{"compound": "SrMn2O3", "space_group": "Pnma", "system": "(010) surface", "method": "ML-r2SCAN+rVV10", "E_vac − E_VBM [eV]": 3.27}
{"compound": "Rb2VZn8Te9S2", "space_group": "C2/c", "method": "ML-r2SCAN and r2SCAN+rVV10", "static relative permittivity": 12.5}
{"compound": "HfO₂/Sb₃Ru interface", "method": "ML-DFT-r2SCAN", "remark": "a learned potential made the glass; this method failed a lab check", "Φm,eff [eV]": 4.75}
{"compound": "(001) Th₄AlC₂ surface", "space_group": "No. 63", "method": "ML-DFT-r2SCAN", "r²SCAN ΔE_ads(H) [eV]": -1.12}